Machine-learning estimates for possibly hypothetical materials.

[ML-r2SCAN] hexagonal Sr5MgZn4 [P-6c2]: resistivity times mean free path along worst axis = 26.3 ×10⁻¹⁶ Ω m²
[ML-r2SCAN] trigonal La2IrPd3Se2 [P3m1]: resistivity times mean free path along worst axis = 71 ×10⁻¹⁶ Ω m²